ML-HSE predicts that the (230) face of sodium orthotantalate (Na3TaO4) in Pmn2_1, #31 (from the bulk band edges) has an ionization energy of 6.2 eV.
ML-HSE gives the (10-10) face of scandium selenite (Sc2(SeO3)3) in P6_3/m, #176 (from the bulk band edges) an ionization energy of 8.3 eV.
ML-r²SCAN gives the (11-1) face of KSeO2Cl in P2_1/m, #11 (from the bulk band edges) an ionization energy of 6.4 eV.
ML-r²SCAN gives the (10-2) surface of C9H8O in P21/c (from the bulk band edges) an ionization energy of 5.3 eV.
ML-HSE gives the (130) face of CaPtS3 in Cmcm, #63 (from the bulk band edges) an ionization energy of 5.1 eV.
ML-r²SCAN predicts that the (010) surface of Y2NbO6 in P21/c (from the bulk band edges) has an ionization energy of 6.7 eV.
ML-HSE gives the (110) face of Zn2O(SO4) in C2/m, #12 (from the bulk band edges) an ionization energy of 8.7 eV.
ML-HSE gives the (010) face of Ca3USc2As6 in C2/m, #12 (from the bulk band edges) an ionization energy of 4.5 eV.
ML-r²SCAN predicts that the (210) face of Ba2AuBi in Fm-3m, #225 (from the bulk band edges) has an ionization energy of 3.1 eV.
ML-r²SCAN+U predicts that the (001) face of Sr2InO3F in P4/nmm, #129 (from the bulk band edges) has an ionization energy of 4.1 eV.
ML-r²SCAN+rVV10 predicts that the (100) surface of Al3Si4Sb3 in P1 (from the bulk band edges) has an ionization energy of 4.9 eV.
ML-HSE predicts that the (101) face of calcium carbonate (CaCO3) in Pnma, #62 (from the bulk band edges) has an ionization energy of 7.0 eV.